{"compound": "P42/nmc ZrO2(001) on P-3m1 La2O3(0001)", "method": "ML-r2SCAN+rVV10", "shortest interfacial contact distance [Å]": 2.10}
{"compound": "Ge₂Ru₃Zn", "space_group": "No. 123", "method": "ML-DFT-r2SCAN", "worst-axis ρ0λ [×10⁻¹⁶ Ω m²]": 11.0}
{"compound": "Al₄GaPt", "space_group": "No. 141", "method": "ML-DFT-r2SCAN", "C13 [GPa]": 78}
{"compound": "H₃La₄O₈Rh₃S₆", "space_group": "No. 166", "system": "at 300 kelvin", "method": "ML-DFT-r2SCAN", "v_median of heat-carrying phonons [km/s]": 2.43}
{"compound": "In₂O₆PbZn", "space_group": "No. 146", "method": "ML-r2SCAN shifted to the HSE06 gap", "RI (long-wavelength limit)": 2.16}
{"compound": "CdInNaSiTe₄", "space_group": "No. 82", "method": "ML-r2SCAN+rVV10", "electron m* (∥ c) [m_e]": 0.54}
{"compound": "Ca₂Cu₃Pt₄Si", "space_group": "No. 115", "method": "ML-DFT-r2SCAN", "real part of the dielectric constant at a wavelength of 633 nm": -5.6}
{"compound": "Hf3TiGa2Ni8Sb8", "space_group": "I-42m", "method": "ML-GW (G0W0@r2SCAN)", "predicted direct band gap with SOC [eV]": 0.93}